# A fitted model's guesses for materials that may not exist

Within ML-DFT-r2SCAN, a (10-2)-oriented surface of Zn5B12N12S5 [P-1, No. 2] is found to have a γ_surf of 1.04 J/m².
Within ML-DFT-HSE06, NaAgAs [Imm2, No. 44] is found to have a predicted E_g of 0.00 eV.
a monoclinic PaOBr3 (001)/tetragonal Si3Ge (210) [diamond structure (310)] stack was studied in ML-r2SCAN+rVV10 with HSE06 band edges, where its valence band offset ΔE_v (positive if lower in the substrate) equals -2.03 eV.
the interface between BaAl and amorphous ZrO2 was studied in ML-DFT-r2SCAN (remark: a learned potential made the glass; this method failed a lab check), where its effective workfunction Φ_eff equals 3.55 eV.